ScRe<sub>2</sub>–GaSb(110) interface; ML-DFT-r2SCAN; interface energy: 0.46 J/m²
Zr<sub>2</sub>Pd–SiGe(001) interface; ML-DFT-r2SCAN; interface energy: -0.52 J/m²
Re on Ge(110); ML-DFT-r2SCAN; interface energy: 1.41 J/m²
NiAs–AlGaSb<sub>2</sub>(001) interface; ML-DFT-r2SCAN; interface energy: 0.64 J/m²